Estimates from a network trained on simulations.

As2Te3(201)/Li3N(10-10) heterojunction
functional: ML-r2SCAN+rVV10 with HSE06 band edges
valence band step from Li3N to As2Te3: -0.1 eV

monolayer PdS2 on Ir(110)
functional: ML-r2SCAN+rVV10
unrelaxed W_sep: 2.7 J/m^2